Surrogate-model predictions

With ML-HSE06, we obtain for La on Ga's site next to S on As's site in CuAu-I ordered InGaAs2 [P-4m2] (an ordered alloy) a binding energy (positive if they attract) (La_Ga(0) + S_As(+1) → La_Ga–S_As(+1)) of 0.32 eV.

Calculations on Ta migration by the interstitial mechanism in ZnTe [F-43m] (zinc-blende, charge +2) with ML-r2SCAN yield a migration barrier of 1.56 eV.

Calculations on the Ga_i-Co_i complex in α-GaN with estimated HSE06 (remark: shallow levels aren't counted) yield a transition level above valence band (+1/0) of 2.98 eV.

Calculations on the Te_C-Mg_Si complex in 4H-SiC [P63mc] with estimated HSE06 (remark: shallow levels aren't counted) yield a transition level above valence band (+1/0) of 0.52 eV.

Calculations on the Ni_i-N_O complex in α-Al2O3 [R-3c] with surrogate HSE06 yield a binding energy (positive if they attract) (Fermi level at the valence band's top) of -2.62 eV.

With ML-predicted HSE06, we obtain for the Fe_i-Sc_Si complex in α-quartz SiO2 [P3221] (remark: shallow levels aren't counted) a transition level above valence band (0/-1) of 5.41 eV.

Calculations on the Ni_i-As_O complex in ZrSiO4 [I41/amd] with surrogate HSE06 yield a binding energy (positive if they attract) (As_O(+1) + Ni_i(+1) → As_O–Ni_i(+2)) of 1.01 eV.

With ML-estimated HSE06, we obtain for the Sn_B-P_N complex in h-BN a binding energy (positive if they attract) (P_N(0) + Sn_B(-1) → P_N–Sn_B(-1)) of 1.31 eV.